Learned estimates of DFT results for materials that may not exist

When Rh migration by the interstitial mechanism in Li2RhBi [F-43m] (path: the easiest) is calculated with ML-r2SCAN on a learned potential's paths, the migration barrier E_m is 0.4 eV.

We ran ML-r2SCAN+U on a learned potential's paths on Sr vacancy hopping in SrVO3 [P2_1/c] (ion charge: 3, path: the easiest) and found that its migration barrier E_m is 2.7 eV.

We ran ML-r2SCAN+U on a learned potential's paths on O vacancy hopping in Ba4Mo3O10 [Cmce] (ion charge: -2, path: the easiest) and found that its migration barrier E_m is 1.0 eV.

We ran ML-HSE06 on a learned potential's paths on Zn hopping between interstitial positions in zinc silicon phosphide [I-42d] (ion charge: 2, path: the easiest) and found that its migration barrier E_m is 0.4 eV.

We ran ML-r2SCAN on a learned potential's paths on Ra vacancy hopping in RaCe2MnS5 [I4/mcm] (ion charge: 1, path: the easiest) and found that its migration barrier E_m is 1.8 eV.

When Gd migration by the vacancy mechanism in GdTiO3 [Pnma] (charge: 3, path: the easiest) is calculated with ML-HSE06 on a learned potential's paths, the migration barrier E_m is 2.9 eV.

We ran ML-r2SCAN on a learned potential's paths on Ca vacancy hopping in Ca5Ta4O15 [P-3c1] (ion charge: 2, path: the easiest) and found that its migration barrier E_m is 0.9 eV.

When Cd migration by the vacancy mechanism in CdGaPSe [R3m] (charge: 2, path: the easiest) is calculated with ML-HSE06 on a learned potential's paths, the migration barrier E_m is 0.8 eV.